Neural-network predictions

ML-HSE06 + SOC run on Al0.625Ga0.375As/Si0.875Ge0.125 on Ge(110) (remark: this method failed a lab check) finished: hole barrier from the first layer into the second = -0.36 eV
ML-HSE06 + SOC run on In0.6875Ga0.3125As0.25P0.75/AlAs0.6875P0.3125 interface on GaAs(001) (remark: this method failed a lab check) finished: hole barrier from the first layer into the second = 0.44 eV